Estimates, from a fitted model

# ML-estimated dielectric constant; ML-estimated high-frequency dielectric constant; ML-estimated volume per atom [Å³]; ML-estimated thermal conductivity [W/(cm K)]; ML-estimated bulk modulus [GPa]
H3SbO4 is 9.3, 3.08, 8.86, 0.050, 57
TaTi0.96Zn0.04FeO6 is 33.9, 5.4, 11.33, 0.0339, 185
Ba2La0.0009Ce0.0171HoNbO6.04 is 39.8, 4.47, 15.03, 0.0292, 147
BaTaAsO2 is 45.1, 9.7, 17.73, 0.0243, 107
Al3AsO6 is 7.5, 3.01, 11.35, 0.0461, 102
Zr3RuO8 is 24.7, 5.7, 11.24, 0.0416, 203
Ag3NdS3 is 15.8, 7.3, 21.4, 0.0052, 60
Ba1.92Nd0.04Ce0.032Ho0.008MgGe2O7 is 8.8, 2.90, 16.19, 0.0201, 85
CeSbO4 (I4_1/amd) is 13.4, 3.69, 14.29, 0.0467, 128
CaSn(TiO3)3 is 42.8, 4.90, 11.42, 0.0192, 163
BaSrMnO4 is 21.3, 5.3, 13.97, 0.0222, 114
Sm2GeCrO4 is 16.9, 6.2, 14.60, 0.0296, 117
Ba2NdTaO6 is 38.9, 4.35, 15.78, 0.0198, 139
BaMnSe3 is 16.4, 8.2, 26.3, 0.0078, 41.0
Mg3WN4 is 9.6, 4.61, 12.80, 0.113, 121
Ba3PrNb3O12 is 47.2, 4.50, 14.61, 0.0103, 109
Ba12Nb3Ga3HgO25 is 21.1, 4.06, 16.30, 0.0106, 96
SrIBr (strontium bromide iodide) (Pnma) is 9.1, 3.68, 35.2, 0.0067, 25.8
BaZrSe3 (barium zirconium selenide) is 57, 9.2, 27.6, 0.0079, 61
Ba0.55Ca0.45TiSe3 is 39.9, 9.9, 25.0, 0.00397, 46.2
NbAgPb2O5 is 40.2, 5.5, 16.00, 0.0107, 52
BaHOF is 11.0, 2.69, 14.86, 0.0234, 44.8
K4MgSi3O9 is 6.6, 2.38, 14.81, 0.0168, 61
SrHfTiGeO7 is 25.2, 3.77, 13.25, 0.0164, 114